## LiSrYO3 (P21/c), (100) surface, from the bulk band edges
ML-HSE06 results
ionization potential: 5.7 eV